Learned estimates of DFT results for possibly hypothetical materials (not calculations).

Compound, Symmetry, Functional, Result
SeO, P3221, ML-DD-r²SCANH with spin-orbit coupling, predicted band gap 3.01 eV
hexagonal indium boride InB2, "P6/mmm, No. 191", "ML-r²SCAN, quasi-harmonic to first order", average linear CTE at 300 K (r2SCAN) 13.8 ppm/°C
trigonal Te12Co4As13, "P-3m1, No. 164", ML-r²SCAN, predicted band gap 0.00 eV
triclinic SrAl4GeSe2S7, "P-1, No. 2", ML-r²SCAN, incompressibility 30.3 GPa